Nb (Fm-3m), dilute La solute
functional: ML-DFT (r2SCAN)
heat of solution from its element: 2.1 eV

cubic palladium (Fm-3m), Fe at infinite dilution
functional: ML-DFT (r2SCAN)
heat of solution from its element: -0.8 eV

Ti (P63/mmc), dilute Pb solute
functional: ML-DFT (r2SCAN)
heat of solution from its element: -0.5 eV

Rh (Fm-3m), dilute Ga solute
functional: ML-DFT (r2SCAN)
heat of solution from its element: -1.2 eV